## HfMo2 (111)/InSb (111)A contact
ML-r2SCAN+rVV10 with HSE06 band edges results
remark: this method failed a lab check
n-type SBH: 0.0 eV

## Co2MnSn (100)/tetragonal BaTiO3 (100) contact
ML-r2SCAN+rVV10 with HSE06 band edges results
remark: this method failed a lab check
n-type SBH: 0.5 eV

## NbRu (101)/orthorhombic BaTiO3 (100) contact
ML-r2SCAN+rVV10 with HSE06 band edges results
remark: this method failed a lab check
n-type SBH: 0.3 eV

## TiN (100)/Sr3As2O8 (01-12) (R-3m) contact
ML-r2SCAN+rVV10 with HSE06 band edges results
remark: this method failed a lab check
n-type SBH: 1.0 eV

## Ta2Si (101)/cubic C (100) contact
ML-r2SCAN+rVV10 with HSE06 band edges results
remark: this method failed a lab check
n-type SBH: 4.2 eV

## Co2Si (100)/La2O2Se (01-11) contact
ML-r2SCAN+rVV10 with HSE06 band edges results
remark: this method failed a lab check
n-type SBH: 1.3 eV

## NbGa3 (112)/Rb2Se (110) contact
ML-r2SCAN+rVV10 with HSE06 band edges results
remark: this method failed a lab check
n-type SBH: 0.5 eV

## Cu (100)/SrSb2O6 (11-20) contact
ML-r2SCAN+rVV10 with HSE06 band edges results
remark: this method failed a lab check
n-type SBH: 1.3 eV